| Formula | Space group | Case | Method | Formation energy of a close antisite pair [eV] |
|---|---|---|---|---|
| Y2Ir2O7 | C2/m | Ir and Y on each other's sites, charge: 0 | ML-r2SCAN meta-GGA | 2.55 |
| Cd1 Hg6 Mg3 Se8 Te4 Zn2 | I-42m | paired Hg-on-Mg and Mg-on-Hg antisites, charge: 0 | ML-r²SCAN+rVV10 | -0.08 |